Learned estimates of DFT results for real and hypothetical materials:

ML-r²SCAN run on CdBiO2Cl (#99) (remark: without LO-TO splitting) finished: highest zone-center phonon = 501 cm-1
ML-r²SCAN+rVV10 run on C4H4BrN2O3Rb (#14) (remark: without LO-TO splitting) finished: highest zone-center phonon = 3417 cm-1
ML-r²SCAN run on CoY2Si3 (11-20) (#191) finished: work function = 3.97 eV
ML-r²SCAN+rVV10 run on NaSbBr4 (#10) finished: hole mass = 1.22 m_e
ML-r²SCAN+rVV10 run on amorphous W0.29Sr0.28Sc0.25Nb0.18Ox (remark: a learned potential made the glass) finished: density = 5.09 g/cm³
ML-r²SCAN run on Al3VZr2 (10-11) (#166) finished: surface energy = 1.92 J/m2
ML-r²SCAN with HSE06 band edges run on SrS (#225), S vacancy defect, in the growth regime where the defect forms most readily (remark: further charges may be stable) finished: formation energy with Fermi level in mid gap = -0.77 eV
ML-r²SCAN run on InNi15Mn4 (113) (#123) finished: work function = 4.67 eV
ML-r²SCAN+D4 run on RuFe8S8 (211) (#225) finished: surface energy = 0.88 J/m2
ML-r²SCAN run on Ta6Sb4O25 (#15) finished: mean linear thermal expansion at 300 K = 2.5 ppm/K
ML-r²SCAN run on KGdC2O6 (001) (#15) finished: ionization potential = 6.52 eV
ML-r²SCAN+rVV10 run on TiN(100)/ML PdSe2 finished: unrelaxed work of separation = 1.42 J/m²